CuLa₈Pt₂Rh₂Si₃ (P1); ML-r2SCAN meta-GGA; plasma frequency 1.7 eV